# Properties predicted by machine learning for materials that may not exist

a-AlSiS (atomic ratio Al:Si:S = 9:15:76); ML-r2SCAN+rVV10 (remark: a learned potential made the glass); density 2.0 g/cm³
amorphous Hf57Ti28Se15 oxide; ML-r2SCAN+rVV10 (remark: a learned potential made the glass); density 7.2 g/cm³
amorphous Hf50Al37Si13 oxide; ML-r2SCAN+rVV10 (remark: a learned potential made the glass); density 6.6 g/cm³
a-Ta20.9Ba11.4Ti1.3O66.3; ML-r2SCAN+rVV10 (remark: a learned potential made the glass); density 6.8 g/cm³
NiAlPt metallic glass (atomic ratio Ni:Al:Pt = 55:26:19); ML-r2SCAN (remark: a learned potential made the glass); density 10.2 g/cm³
a-Al–Si–Y–O–N (33.8 at.% Al, 5.6 at.% Si, 3.9 at.% Y, 34.6 at.% O and 22.1 at.% N); ML-r2SCAN+rVV10 (remark: a learned potential made the glass); density 3.3 g/cm³
a-GeSbS (atomic ratio Ge:Sb:S = 31:31:38); ML-r2SCAN+rVV10 (remark: a learned potential made the glass); density 4.5 g/cm³
amorphous Ti49Bi42Cu9 oxide; ML-r2SCAN+rVV10 (remark: a learned potential made the glass); density 6.5 g/cm³
a-TaBiSe (atomic ratio Ta:Bi:Se = 40:5:55); ML-r2SCAN+rVV10 (remark: a learned potential made the glass); density 9.0 g/cm³
ZrSnSb metallic glass (atomic ratio Zr:Sn:Sb = 62:11:27); ML-r2SCAN+rVV10 (remark: a learned potential made the glass); density 6.8 g/cm³
CaZrBa metallic glass (atomic ratio Ca:Zr:Ba = 70:18:12); ML-r2SCAN (remark: a learned potential made the glass); density 2.5 g/cm³
a-Hf23.4Al7.1Ta3.4O66; ML-r2SCAN+rVV10 (remark: a learned potential made the glass); density 8.4 g/cm³
a-Lu37.2Si2.4O60.5; ML-r2SCAN+rVV10 (remark: a learned potential made the glass); density 9.0 g/cm³
amorphous Al56Y21Si17B6 oxynitride with 15% N; ML-r2SCAN+rVV10 (remark: a learned potential made the glass); density 3.5 g/cm³
FeCoBP metallic glass (atomic ratio Fe:Co:B:P = 83:7:6:4); ML-r2SCAN (remark: a learned potential made the glass); density 7.5 g/cm³
a-Zn34.7Al9.4In2.8O53.1; ML-r2SCAN+rVV10 (remark: a learned potential made the glass); density 5.1 g/cm³
a-Si22.9Al10.1Ta1.7O65.3; ML-r2SCAN+rVV10 (remark: a learned potential made the glass); density 2.6 g/cm³
a-Hf16.5Ta11Al4.8O67.7; ML-r2SCAN+rVV10 (remark: a learned potential made the glass); density 8.2 g/cm³
a-NbGaTe (atomic ratio Nb:Ga:Te = 51:15:34); ML-r2SCAN+rVV10 (remark: a learned potential made the glass); density 7.0 g/cm³
amorphous Ge47S27Te26; ML-r2SCAN+rVV10 (remark: a learned potential made the glass); density 4.6 g/cm³
a-Ta18.2Hf7.3Si4.8O69.7; ML-r2SCAN+rVV10 (remark: a learned potential made the glass); density 7.1 g/cm³
a-BaSeS (atomic ratio Ba:Se:S = 3:33:64); ML-r2SCAN+rVV10 (remark: a learned potential made the glass); density 2.9 g/cm³
CoNb metallic glass (atomic ratio Co:Nb = 91:9); ML-r2SCAN (remark: a learned potential made the glass); density 8.9 g/cm³
a-Ge20.3Hf8.7Zr4.3O66.7; ML-r2SCAN+rVV10 (remark: a learned potential made the glass); density 5.5 g/cm³